Estimated by a model fitted to DFT

1. wurtzite ZnO, Be substituting for Zn next to Mg substituting for Zn: surrogate HSE06 neutral complex dissociation energy -0.01 eV
2. 4H-SiC [P63mc], complex of a Ge atom occupying a Si site and a Na interstitial: surrogate HSE06 binding energy of the +1 complex 0.09 eV
3. bixbyite Y2O3, Mg on Y's site next to a vacancy of O: ML-HSE06 binding energy for all-neutral constituents 3.91 eV
4. rutile SnO2 [P42/mnm], substitutional Mg on the Sn site immediately neighbouring Cd at a site normally held by Sn: ML-estimated HSE06 reaction energy gain for Cd_Sn(-1) + Mg_Sn(0) → Cd_Sn–Mg_Sn(-1) 1.32 eV
5. ZnTe [F-43m], nearest-neighbour configuration of a single Be atom replacing Zn and a single Na atom replacing Zn: estimated HSE06 binding energy (positive if they attract) (Be_Zn(0) + Na_Zn(-1) → Be_Zn–Na_Zn(-1)) 0.16 eV
6. diamond cubic Si, Ag on Si's site next to interstitial Cl: ML-estimated HSE06 defect-pair binding energy for Ag_Si(-1) + Cl_i(+1) → Ag_Si–Cl_i(0) 1.28 eV
7. α-Al2O3, Ni_Al-V_Al pair: ML-estimated HSE06 binding energy (positive if they attract) (Ni_Al(0) + v_Al(0) → Ni_Al–v_Al(0)) 1.2 eV
8. wurtzite GaN, nearest-neighbour pair of Li at an interstitial site and Na on the Ga sublattice: estimated HSE06 (remark: shallow levels aren't counted) thermodynamic charge transition level (0/-1) from the valence band 0.62 eV
9. InGaZnO4 [P2/m], 1NN complex of Al at a site normally held by In with the Sb-on-In substitution, an ordered alloy: estimated HSE06 stabilization energy of the pair in Al_In(0) + Sb_In(+2) → Al_In–Sb_In(+2) 0.03 eV
10. rutile TiO2, interstitially diffusing Ni in charge state +4: estimated r2SCAN long-range migration barrier 1.89 eV
11. monoclinic ZrO2, complex of Cd replacing a Zr atom and Mg substituting for Zr: ML-HSE06 (remark: shallow levels aren't counted) transition level below conduction band (-2/-4) 3.18 eV
12. GaSb [F-43m], Sn on interstitial sites, q = 0, zinc-blende: ML-estimated r2SCAN hopping barrier for long-range diffusion 0.77 eV